{"formula": "In4Be2Li2SiS8Br6", "sg": "P-1", "case": "(010) surface plane", "xc": "ML-r2SCAN+rVV10", "surface energy [J/m²]": 0.25}
{"formula": "BaCSiS4", "sg": "P21/m", "xc": "ML-r2SCAN+rVV10", "remark": "without LO-TO splitting", "top optical phonon [cm⁻¹]": 902}
{"formula": "LuSb24As7S48", "sg": "Cm", "case": "neutral S vacancy, S-rich", "xc": "ML-r2SCAN+rVV10", "defect formation energy [eV]": 0.65}
{"formula": "AcHCoN2", "sg": "P21/m", "xc": "ML-r2SCAN", "hole mass [m_e]": 2.48}
{"formula": "AgYBaSe3", "sg": "Cmcm", "xc": "ML-HSE06+D3", "electronic permittivity": 6.35}
{"formula": "HgTe/In0.9375Al0.0625As0.75Sb0.25 heterostructure on a (110) GaSb substrate", "xc": "ML-HSE06+SOC", "remark": "this method failed a lab check", "electron barrier from the first layer into the second [eV]": -0.23}
{"formula": "ZnSe (110)/Y2O3 (110)", "xc": "ML-r2SCAN+rVV10", "remark": "this method failed a lab check", "work of separation [J/m²]": 1.08}
{"formula": "CrNiTe4", "sg": "P-6", "xc": "ML-r2SCAN+rVV10", "estimated band gap [eV]": 0.00}